Surrogate-model predictions

Calculations on Se substituting for O paired with Te replacing an O atom in β-Ga2O3 with ML-HSE06 yield a binding energy, neutral complex from neutral partners of 0.21 eV.

Calculations on a Be atom occupying an Al site next to a S_O substitution in α-Al2O3 with ML-predicted HSE06 yield a defect-pair binding energy for Be_Al(-1) + S_O(0) → Be_Al–S_O(-1) of 0.65 eV.

With ML-estimated HSE06, we obtain for one Ge atom in place of a host La atom paired with substitutional Cl on the O site at nearest-neighbour distance in hexagonal La2O3 a binding energy (positive if they attract) (between neutral defects) of 3.18 eV.

With ML-estimated HSE06, we obtain for Na at a Mg site next to Zn substituting for Mg in rock-salt MgO a binding energy with pair and constituents neutral of 1.23 eV.

With ML-estimated HSE06, we obtain for Te in place of one O atom paired with a Cu atom at an interstitial site in tetragonal SrTiO3 (space group I4/mcm) a binding energy (positive if they attract) (Te_O(+6) + Cu_i(+2) → Te_O–Cu_i(+8)) of -0.52 eV.

With estimated HSE06, we obtain for As on Hf's site next to Mg on Hf's site in baddeleyite-type HfO2 a fixed-charge binding energy (q = -3) of -0.05 eV.

Calculations on the 1NN complex of interstitial C with one Mn atom in an interstitial position in zinc-blende AlAs with ML-estimated HSE06 yield an energy released by the reaction C_i(-1) + Mn_i(0) → C_i–Mn_i(-1) of 1.81 eV.

With ML-estimated HSE06, we obtain for the Fe_Al-Ga_N pair in wurtzite AlN a fixed-charge binding energy for Fe_Al(-1) + Ga_N(-1) → Fe_Al–Ga_N(-2) of 0.5 eV.

With estimated HSE06, we obtain for a vacant N site with a vacant N site as its nearest neighbour in beta-Si3N4 a binding energy (positive if they attract) (v_N(-1) + v_N(-1) → v_N–v_N(-2)) of 0.9 eV.

Calculations on substitutional Na on the In site adjacent to C at a site normally held by As in CuAu-I ordered InGaAs2 (space group P-4m2) (an ordered alloy) with ML-predicted HSE06 yield a complex binding energy for total charge -2 of -0.02 eV.

Calculations on the complex formed by vanadium in an interstitial position and Zn on the Zr site in monoclinic zirconium dioxide with ML-estimated HSE yield a binding energy (positive if they attract) (between neutral defects) of 6.68 eV.

With surrogate HSE06, we obtain for substitutional titanium on the zinc sublattice beside a Nb_Zn substitution in zinc-blende ZnSe (space group F-43m) an energy lowering upon pairing, Nb_Zn(+1) + Ti_Zn(+1) → Nb_Zn–Ti_Zn(+2) of -0.22 eV.

Calculations on a complex of interstitial H and substitutional N on the Si site at nearest-neighbour separation in 3C-SiC with surrogate HSE06 yield a pair binding energy (N_Si(+1) + H_i(+1) → N_Si–H_i(+2)) of 0.79 eV.

With ML-HSE06, we obtain for a complex of vanadium at the germanium position and a nitrogen interstitial in zincblende GeSi (modeled as an ordered alloy) a binding energy (> 0 is attractive) for vanadium_Ge[+1] + N_i[-1] → (vanadium_Ge-N_i)[0] of 1.26 eV.

With ML-predicted HSE06, we obtain for a nearest-neighbor pair of an extra, interstitial K atom and Ag replacing a Si atom in α-quartz SiO2 a binding energy for Ag_Si(-1) + K_i(+1) → Ag_Si–K_i(0) of 2.26 eV.

With surrogate HSE06, we obtain for Ca at a Ga site paired with a Cl interstitial in alpha-GaN a stabilization energy of the pair in Ca_Ga(-1) + Cl_i(-1) → Ca_Ga–Cl_i(-2) of 0.24 eV.

With ML-predicted HSE06, we obtain for W at a Ga site next to the P vacancy in zinc-blende GaP a binding energy of the -1 complex of 1.86 eV.

Calculations on the Cu_In-S_P pair in zinc-blende InP with ML-estimated HSE06 yield a binding energy evaluated at the valence band's top of 0.39 eV.

With estimated HSE06, we obtain for K on the Si site next to S substituting for O in zircon, ZrSiO4 a binding energy of the pair in charge state -3 of 0.65 eV.

Calculations on the Re_B-Re_B complex in c-BN with surrogate HSE06 yield a complex binding energy with E_F at the conduction band's bottom of 1.86 eV.

With estimated HSE06, we obtain for the 1NN complex of interstitial Mn with Sr substituting for Cd in zinc-blende CdTe a binding energy for Sr_Cd(0) + Mn_i(+1) → Sr_Cd–Mn_i(+1) of 0.18 eV.

With ML-HSE06, we obtain for Ge on Zr's site next to a vacancy of O in Hf0.5Zr0.5O2 in hafnia's polar orthorhombic form, with Hf and Zr in alternate (001) planes an energy gain upon Ge_Zr(0) + v_O(0) → Ge_Zr–v_O(0) of 1.68 eV.

Calculations on a complex of S at an O site and an extra, interstitial Li atom in rutile SnO2 (space group P42/mnm) with estimated HSE06 yield a defect-pair binding energy for S_O(0) + Li_i(+1) → S_O–Li_i(+1) of 0.1 eV.

Calculations on Cu on Ge's site next to a vacancy of Ge in quartz-type GeO2 with estimated HSE06 yield a binding energy with pair and constituents neutral of 2.37 eV.